Cs2TiAl2P4 in P-1 by ML-r²SCAN+rVV10 => hole mass 1.15 m_e
Na2GeICl3 in Imm2 by ML-r²SCAN+rVV10 => hole mass 0.210 m_e
ZnMgCr(AsO4)2 in P-1 by ML-r²SCAN+U => hole mass 19.3 m_e
Ba4ZrGe3F24 in P1 by ML-r²SCAN => hole mass 26.8 m_e
K5Na2Np3P2O17 in P21/m by ML-r²SCAN+rVV10, averaged at 300 K => mean hole mass 19.8 mₑ
Cs2RbIrCl6 in Fm-3m by ML-r²SCAN+rVV10 => hole mass 6.5 m_e
C14H10BrMnN2O3Mo in P-1 by ML-r²SCAN+rVV10 => hole mass 26.2 m_e
Cs2TeOF4 in Cmcm by ML-r²SCAN => hole mass 20.7 m_e
Y2CoAlO6 in P-1 by ML-r²SCAN+U => hole mass 4.6 m_e
Bi3O2F5 in P2/c by ML-r²SCAN+rVV10 => hole mass 4.5 m_e
Tm2Te5O13 in P-1 by ML-r²SCAN+rVV10 => hole mass 2.23 m_e
Ca2Ga2TiO7 in P21 by ML-r²SCAN => hole mass 5.2 m_e
Ba3PbCl8 in R-3m by ML-r²SCAN+rVV10 => hole mass 2.74 m_e
Ag3(PF6)Br2 in C2/m by ML-r²SCAN => hole mass 1.22 m_e
Pr3Si2O8Cl in C2/c by ML-r²SCAN => hole mass 4.6 m_e
Cu3In(BO3)2 in P-1 by ML-r²SCAN => hole mass 8.2 m_e
Cs2W2O7 in Cmce by ML-r²SCAN+U => hole mass 8.0 m_e
SrCrFe2F9 in Pmn21 by ML-r²SCAN+U => hole mass 48 m_e
C8H18Cl4O5 in C2 by ML-r²SCAN+rVV10 => hole mass 12.3 m_e
Cs2RbCa2Cl7 in I4/mmm by ML-r²SCAN+rVV10 => hole mass 5.6 m_e
Ag3SF in P21 by ML-r²SCAN => hole mass 1.05 m_e
Li14TiCsO16 in Pmmm by ML-r²SCAN+U => hole mass 4.7 m_e
C8H4Cr2S6 in P21/c by ML-r²SCAN+rVV10 => hole mass 5.8 m_e
Y2Te3 in P-1 by ML-r²SCAN+rVV10 => hole mass 0.48 m_e
Ba4PCl5 in P1 by ML-r²SCAN+rVV10 => hole mass 5.4 m_e
SrGd4Si3O13 in P63 by ML-r²SCAN => hole mass 5.9 m_e
Sr(AsO3)2 in Fdd2 by ML-r²SCAN => hole mass 7.2 m_e
LaDyCu2S4 in R-3c by ML-r²SCAN => hole mass 1.10 m_e
MgBeTi2V2O8 in C2221 by ML-r²SCAN => hole mass 10.2 m_e
Ga2UBr8 in C2/m by ML-r²SCAN+rVV10 => hole mass 8.0 m_e
Cs4BiSbH12 in I41/amd by ML-r²SCAN+rVV10 => hole mass 1.17 m_e
Bi3CrSe6 in P21/m by ML-r²SCAN => hole mass 1.13 m_e